Task: estimate the ML-r²SCAN result for the interchange of one Cr atom and one Cu atom in CrCuGa2O4 in No. 187 (charge: 0).
Answer: site-exchange energy for two neighboring atoms 3.47 eV

Task: estimate the ML-r2SCAN+rVV10 result for LiTlCdO3 in No. 7.
Answer: E_form -1.29 eV/atom

Q: What does ML-r²SCAN give for Cu2UO2(AsO4)2 in P-1 (remark: without LO-TO splitting)?
A: The maximum zone-center phonon frequency (no LO-TO splitting) is 937 1/cm.

Q: What does ML-HSE06 give for interstitial oxygen (O(i)) in Li5TaO5 in No. 12 (remark: further charges may be stable)?
A: The donor level (+1/0) above Ev is 1.03 eV.